Learned estimates of DFT results for possibly hypothetical materials (not simulated directly)

Within ML-r²SCAN, the (101) Al6MgZn surface (Amm2) is found to have a work function φ of 4.0 eV.
amorphous Al41Si39La20 oxide was studied in ML-r²SCAN (remark: a learned potential made the glass), where its estimated electronic band gap taking tail states into account equals 4.3 eV.
A Ho atom occupying a Cd lattice site in Cd2MgSe4Zn (I-4) was studied in an ML model of the study of a defect (r2SCAN+rVV10, against HSE06's band edges, with one trapped carrier's self-interaction removed) (remark: further charges may be stable), where its defect formation energy for a midgap Fermi level, minimized over the allowed atomic chemical potentials equals 0.6 eV.
GaP(110) contacted by RhSb was studied in ML-r2SCAN with HSE06 band edges (remark: this method failed a lab check), where its Schottky barrier Φn equals 1.4 eV.